Estimated by a model fitted to DFT

When the N_O-Y_La pair in rhombohedral perovskite LaAlO3 is calculated with estimated HSE06, the binding energy (positive if they attract) (N_O(+3) + Y_La(0) → N_O–Y_La(+3)) is 0.26 eV. We ran estimated HSE06 on the 1NN complex of substitutional Hf on the O site with Lu on the Hf sublattice in monoclinic HfO2 (P21/c) and found that its energy lowering upon pairing, Hf_O(+4) + Lu_Hf(-1) → Hf_O–Lu_Hf(+3) is 1.39 eV. We ran ML-predicted HSE06 on the Ge_Si-Mg_C pair in 4H-SiC and found that its binding energy of the -2 complex is 0.01 eV. When the C_Si-C_Si complex in beta-Si3N4 (P63/m) is calculated with ML-estimated HSE06, the pair binding energy for a Fermi level at the conduction band's bottom is -1.16 eV.